Machine-learning estimates, not calculations

At the ML-estimated r²SCAN level, phosphorus hopping between interstitial positions in 3C-carborundum (+1 charge state) shows a migration barrier of 1.87 eV.